Machine-learning estimates, not calculations

monoclinic HfO2 [P21/c], Mn on Hf's site next to interstitial Na by surrogate HSE06 (remark: shallow levels aren't counted) -> (3+/2+) charge transition level above the VBM 0.3 eV